MnGaO3 (space group P-1, #2), neutral missing O atom, O-rich limit by ML-r2SCAN → formation energy 3.88 eV
LuNbO4 (space group C2/c), neutral Lu vacancy, Lu-rich by ML-r2SCAN → formation energy 15.03 eV